* Pd(001) coating on MgTiO3(10−14): ML-r2SCAN+rVV10 with HSE06 band edges electron barrier 1.69 eV
* Co(0001) coating on corundum-type In2O3(0001): ML-r2SCAN+rVV10 with HSE06 band edges electron barrier -0.25 eV
* Cu(111) coating on MgSiN2(100): ML-r2SCAN+rVV10 with HSE06 band edges electron barrier 3.30 eV
* Os(0001) coating on Mg-ended KMgF3(001): ML-r2SCAN+rVV10 with HSE06 band edges electron barrier 5.12 eV
* W(110) coating on Sn-ended CaSnO3(010): ML-r2SCAN+rVV10 with HSE06 band edges electron barrier 0.81 eV
* Ce(001) coating on corundum-type Al2O3(11−20): ML-r2SCAN+rVV10 with HSE06 band edges electron barrier 2.57 eV
* AgMg(110) coating on WO3(−101): ML-r2SCAN+rVV10 with HSE06 band edges electron barrier -0.04 eV
* W(110) coating on KTaO3(110): ML-r2SCAN+rVV10 with HSE06 band edges electron barrier -0.30 eV
* Os(0001) coating on YAlO3(010): ML-r2SCAN+rVV10 with HSE06 band edges electron barrier 4.08 eV
* Pb(111) on BaO(110) (rock salt structure): ML-r2SCAN+rVV10 with HSE06 band edges electron barrier 0.63 eV
* Sb(0001) coating on YAlO3(010): ML-r2SCAN+rVV10 with HSE06 band edges electron barrier 3.70 eV
* CuPd(110) coating on baddeleyite-type HfO2(−111): ML-r2SCAN+rVV10 with HSE06 band edges electron barrier 2.32 eV
* Ba(110) coating on quartz-type GeO2(0001): ML-r2SCAN+rVV10 with HSE06 band edges electron barrier 0.26 eV
* Ag(111) coating on CaTiO3(001): ML-r2SCAN+rVV10 with HSE06 band edges electron barrier 0.37 eV
* V(110) coating on GaN(11−20): ML-r2SCAN+rVV10 with HSE06 band edges electron barrier 0.85 eV
* CuPd(110) coating on CaSnO3(001): ML-r2SCAN+rVV10 with HSE06 band edges electron barrier 1.12 eV